Formula  Symmetry  Functional  Piezoelectric coefficient d_33 maximized over crystal orientation [pC/N]
Ca4BiAsO  I4mm  ML-r²SCAN  9
PtTiO3  R3c  ML-r²SCAN  33
In₈SbAs₇  F4̄3m, No. 216  ML-r²SCAN  1
BeTi₂O₅  C2, No. 5  ML-r²SCAN  3
Sr₂MnAs₂  Cmc2₁, No. 36  ML-r2SCAN and PBEsol+U  11
Cs₂MgSnSe₄  I4̄, No. 82  ML-r²SCAN  8
NiAl₄S₇  Pmn2₁, No. 31  ML-r²SCAN  3
Cs₁₀Si₄Te₃  P1, No. 1  ML-r²SCAN  11
BaSrLiBi  F4̄3m, No. 216  ML-r2SCAN+rVV10 and r2SCAN  3
CaBeSn2As4  I-4  ML-r2SCAN+rVV10 and r2SCAN  11
CdIn2SnP4  I-42m  ML-r²SCAN  1
K₉Lu₃AlIn₈As₁₃  F4̄3m, No. 216  ML-r²SCAN  5
In3NbS4  P-43m  ML-r²SCAN  28
Ga₈SbAs₇  F4̄3m, No. 216  ML-r²SCAN  3
NdSc₃(BO₃)₄  R32, No. 155  ML-r²SCAN  12
BaAl₂O₄  P6₃, No. 173  ML-r²SCAN  2
Ta₂Rh₂InAs  I4̄2d, No. 122  ML-r²SCAN  4
MgZnSn₂As₄  I4̄, No. 82  ML-r2SCAN+rVV10 and r2SCAN  1
Si7F16  Cc  ML-r2SCAN+rVV10 and r2SCAN  32
AgCoMnF₆  P4₂nm, No. 102  ML-r2SCAN+U and HSE06  2
CsNbOBr₄  P4̄2m, No. 111  ML-r2SCAN+rVV10 and r2SCAN  7
Sm₂SnSeS₃  R3m, No. 160  ML-r2SCAN+rVV10 and r2SCAN  17
Mg₃InAlO₆  R3m, No. 160  ML-r²SCAN  3
Mn₂FeSO₆  P1, No. 1  ML-r2SCAN+U and HSE06  10